Estimated by a model fitted to DFT

When a complex of substitutional C on the Ga sublattice and Si substituting for Ga in β-Ga2O3 is calculated with estimated HSE06, the neutral binding energy is 0.33 eV.
When a N interstitial beside Ba in place of one Hf atom in monoclinic HfO2 is calculated with ML-HSE06 (remark: shallow levels aren't counted), the transition level above valence band (-1/-3) is 3.22 eV.
We ran surrogate HSE06 on a C_La substitution paired with Si at a La site in hexagonal La2O3 (P-3m1) (remark: shallow levels aren't counted) and found that its transition level above valence band (-4/-6) is 4.85 eV.
When the first-neighbour pair formed by one Li atom in an interstitial position and an interstitial Si atom in 4H-SiC is calculated with ML-estimated HSE06, the energy gain upon Li_i(+1) + Si_i(+1) → Li_i–Si_i(+2) is 0.26 eV.
We ran estimated r2SCAN on interstitial Lu atoms [+3] in bulk hexagonal BN and found that its energy barrier for diffusion (excluding formation) is 0.76 eV.
When Cl occupying one Ge site and C at a site normally held by Ge side by side in germanium is calculated with ML-HSE06, the complex binding energy with E_F at mid-gap is 0.92 eV.
We ran estimated HSE06 on In on the Zr site next to a Ta atom occupying a Zr site in monoclinic ZrO2 and found that its binding energy (positive if they attract) (In_Zr(+1) + Ta_Zr(+1) → In_Zr–Ta_Zr(+2)) is -0.05 eV.
We ran ML-estimated r2SCAN on K on interstitial sites [+1] in zinc-blende InP and found that its diffusion barrier is 1.14 eV.